ML estimates for real and hypothetical materials (not simulated directly):

When MnNi3Si8 (Imm2) is calculated with ML-DFT (r2SCAN), the Debye temperature from the mean lattice vibrational frequency is 556 K. When monoclinic Hf₃Sc₅CrC₈ (C2/m, No. 12) is calculated with ML-DFT (r2SCAN), the ρλ along the most favorable axis is 23.8 ×10⁻¹⁶ Ω m². When triclinic EuMg₃(BF₄)₈ (P1, No. 1) is calculated with ML-r²SCAN+rVV10, the highest magnetic moment on any atom is 6.8 Bohr magnetons. We ran ML-DFT (r2SCAN) on Vac(C)[0] in trigonal ordered Hf₀.₈₁₂₅Zr₀.₁₈₇₅C (P3m1, No. 156) and found that its total magnetic moment change ΔM upon vacancy formation is 0.001 Bohr magnetons. When tetragonal Y₂MgTiN (P4/mmm, No. 123) is calculated with ML-DFT (r2SCAN), the Im ε_inter at ħω = 0.75 eV is 23.4. We ran ML-r²SCAN+rVV10 on tetragonal LiAgAl₂S₄ (I-4, No. 82) and found that its E_coh per atom is 4.24 eV/atom. We ran ML-DFT (r2SCAN) on CaTb2O4 (Pnma) (remark: 4f levels left out) and found that its predicted dE_g^dir/d ln V is 1.84 eV. We ran ML-DFT (r2SCAN) on Pr2Sr3Mg (Fmmm) and found that its ħω_p (max) is 2.13 eV. We ran ML-DFT (r2SCAN) on monoclinic IrZn (C2/m, No. 12) and found that its ν is 0.320. When rhombohedral CoGeSe₃ (R-3, No. 148) is calculated with ML-r²SCAN+U, the valence-band hole effective mass within the ab plane is 1.74 m_e. We ran ML-DFT (r2SCAN) on orthorhombic LaYRh₂Ge₄ (Amm2, No. 38) and found that its second-order elastic constant C11 is 161 GPa. We ran ML-r²SCAN+U and HSE06 on rhombohedral GdNi₂SbO₆ (R3, No. 146) and found that its highest piezoelectric harvester figure of merit is 3.79 GPa. We ran ML-DFT (r2SCAN) on tetragonal CuPdSb (P4/nmm, No. 129) and found that its second-order elastic constant C44 is 23.4 GPa. We ran ML-DFT (r2SCAN) on Ni5Mg2Sb (I4/mmm) and found that its electronic DOS g(E_F) is 0.593 per eV per atom. We ran ML-DFT (r2SCAN) on orthorhombic Fe₃O₅ (Ima2, No. 46) and found that its second-order elastic constant C13 is 117 GPa. When trigonal Ca₂Mg₁₁Mn₄B₂Rh₄ (P3m1, No. 156) is calculated with ML-DFT (r2SCAN), the ħω_p (max) is 3.05 eV.